Estimates, from a fitted model

Columns: ML-estimated band gap [eV]; ML-estimated melting temperature [K]; ML-estimated volume per atom [Å³]; ML-estimated bulk modulus B [GPa]; ML-estimated high-frequency dielectric constant
In5NiTe8 (I-42m) is 0.72, 980, 32.9, 29.6, 9.9
InYSe3 is 1.76, 1300, 27.9, 36.6, 6.5
ZnC5ClO5 is 4.68, 630, 16.61, 20.9, 2.40
K2Na3FeO4 is 2.54, 1100, 15.96, 52, 2.98
Cu2ZnSnS0.21Se3.79 (I-4) is 1.02, 1100, 22.8, 61, 8.7
MnAlYTe4 is 1.21, 1300, 31.1, 33.9, 8.1
ErAgS2 is 2.50, 1500, 22.2, 65, 6.3
BaV2H4O4 is 2.32, 1100, 10.52, 55, 3.77
Ba3Pr(PO4)3 is 6.86, 1700, 14.75, 79, 3.02
Y0.392La0.588FeO3 is 2.06, 1900, 11.90, 169, 5.4
ZnW0.5Cr0.5O4 is 2.56, 1300, 12.38, 101, 4.37
InAgHg2Se4 is 0.43, 1100, 27.8, 47.7, 9.2
CuGaSnSe4 is 1.27, 1100, 24.6, 40.1, 8.1
FeBrO is 2.30, 1000, 18.41, 32.6, 5.3
In0.3Cr0.7F3 is 3.65, 1100, 13.02, 37.5, 2.36
Zn2S4Ge is 3.12, 1300, 21.1, 53, 5.4